Rough figures, taken from calculations and perturbed at random.

Evaluating the ΔE_seg per defect for a Σ = 5 (310) coincidence-site-lattice boundary in Mo with C occupying interstitial void 3 in a 2-fold cell with approximate DFT-r2SCAN gives -2.84 eV.
The table lists the approximate DFT-HSE06 highest saddle-point energy for solute jumps for vacancy-mediated chlorine diffusion on the oxygen sublattice in rutile stannic oxide (q = +1) (remark: The lowest form has the vacancy as far from the guest as the definition allows, so they may repel, and be kept together only by the definition) as 2.66 eV.
What does approximate r²SCAN with HSE06 band edges give for the barrier height Φ_Bp of a film of Re3B on ZnO(10-10) (remark: this method failed its lab check)? about 3.12 eV.
Estimated energy barrier for migration along [0 0 1] for tungsten diffusing interstitially in orthorhombic disilicon dinitride oxide (q = +2, unpaired electrons: 2) (remark: If the spin changes on the way, to 4 unpaired electrons, the barrier in r2SCAN could be as low as 0.76 eV; If the spin changes on the way, to 4 unpaired electrons, the barrier in HSE06 could be as low as 0.77 eV) (approximate DFT-HSE06): about 1.41 eV.
Estimated conduction band offset of the top layer with respect to the bottom layer for PtSe2 on In2Se3-tet (approximate r²SCAN+rVV10 with HSE06 band edges): about 0.0 eV.
With approximate PBE0, the (0/-) defect level above the top of the valence band for a B(Mg) center in magnesia is about 6.3 eV.
Going by approximate r²SCAN with HSE06 band edges, the barrier height Φ_Bp for a film of Nb5Si3 on Ge(001) should be 0.5 eV.
Density functional theory with approximate DFT-r2SCAN puts the upper-bound migration barrier for 3D percolation for S migration by the interstitial mechanism in MgO (Fm-3m, rock-salt, charge +2) at about 0.46 eV.
[approximate DFT-r2SCAN] The highest saddle-point energy for solute jumps for vacancy-mediated titanium diffusion on the beryllium sublattice in wurtzite beryllia (q = 0) is about 0.76 eV.
Going by approximate DFT-HSE06, the complex binding energy for Fermi energy at the valence band edge (isolated defects minus complex) for the (C(As)–Be(B)) defect complex in cubic boron arsenide (F-43m) (remark: Be_B–C_As(0) may not be converged) should be 0.97 eV.
For the conduction band offset of the second layer with respect to the first layer of the interface of In0.1875Al0.8125As0.625Sb0.375 with In0.5Al0.5As0.75Sb0.25, (110) orientation, at the in-plane lattice constant of InP, approximate HSE06 with spin–orbit coupling yields about -0.41 eV.
For a system consisting of As migration by the interstitial mechanism in ZnTe (F-43m, zinc-blende, charge +1), the approximate DFT-HSE06 migration barrier for 3D percolation is 1.2 eV.
